ML estimates for materials that may not exist (not first-principles results):

Formula	Symmetry	Method	Hole effective mass [m0]
C12H8F3N3O	P-1	ML-r2SCAN+rVV10	8.4
C12H12La2O5S	P-1	ML-r2SCAN+rVV10	7.7
RbTaH2Cl8	P-1	ML-r2SCAN+rVV10	5.6
SrCa8Cd3W4O24	R3	ML-DFT-r2SCAN	6.4
TlBa2LaF8	I-4m2	ML-DFT-r2SCAN	4.1
LaSbO3	P21/m	ML-r2SCAN+rVV10	1.10
Rb2TiBr5F	I4mm	ML-r2SCAN+rVV10	1.26
Ba6IrO6	R-3	ML-DFT-r2SCAN	4.0